Crystal & Space group & Theory & Predicted energy gap [eV] \\
\hline
Li4MnI6F & F-43m & ML-HSE & 0.00 \\
orthorhombic LiGe$_{2}$P$_{3}$ & Cmc2$_{1}$, #36 & ML-HSE & 1.80 \\
KSr2RuO5 & Immm & ML-G0W0 with spin-orbit coupling & 2.60 \\
triclinic Be$_{7}$HgGe$_{8}$N$_{4}$P$_{12}$ & P1, #1 & ML-HSE & 1.56 \\
monoclinic La$_{2}$Ce$_{2}$SiS$_{4}$F$_{8}$ & C2, #5 & ML-HSE & 3.44 \\
monoclinic Al$_{3}$In$_{3}$SnAsRu$_{8}$ & Pm, #6 & ML-HSE & 0.00 \\
tetragonal Hf$_{4}$SnAu$_{3}$O$_{10}$ & P4mm, #99 & ML-HSE & 0.00 \\
trigonal Ba$_{3}$MoTi$_{2}$O$_{9}$ & P$\bar{3}$m1, #164 & ML-HSE & 0.68 \\
triclinic LiMg$_{2}$Ga$_{2}$PTe$_{4}$ & P$\bar{1}$, #2 & ML-evGW0 & 2.69 \\
monoclinic Rb$_{2}$MgH$_{2}$F$_{2}$ & Cm, #8 & ML-HSE & 5.13 \\
Mn(TeO3)2 & Cmmm & ML-HSE & 1.88 \\
Mg3V3AgPdPb2O14 & P-1 & ML-G0W0 with spin-orbit coupling & 3.20 \\
monoclinic NaSnTe$_{3}$ & Cc, #9 & ML-HSE & 1.29 \\
K3ScF6 & Fm-3m & ML-HSE & 8.77 \\
C6H8N2S4 & P21/c & ML-HSE & 3.54 \\
Sr2MoWN4O2 & C2/m & ML-HSE & 1.99 \\